Surrogate-model predictions

surrogate r2SCAN+rVV10 gives cubic cobalt monosilicide (100) grown on cubic lead selenide (100) (remark: this method failed a lab check: work of separation) a work of separation W_sep of 1.41 J/m^2.

surrogate r2SCAN+rVV10 gives tetragonal molybdenum dioxide (001) grown on trigonal MgBe2N2(0001) (remark: this method failed a lab check: work of separation) a work of separation W_sep of 1.52 J/m^2.

surrogate r2SCAN+rVV10 gives hexagonal Zr5Al3C(10-10) grown on zinc-blende zinc telluride (100) (remark: this method failed a lab check: work of separation) a work of separation W_sep of 1.45 J/m^2.

surrogate r2SCAN+rVV10 predicts that orthorhombic niobium monoboride (010) grown on marcasite-type nickel diantimonide (101) has a work of separation W_sep of 3.05 J/m^2.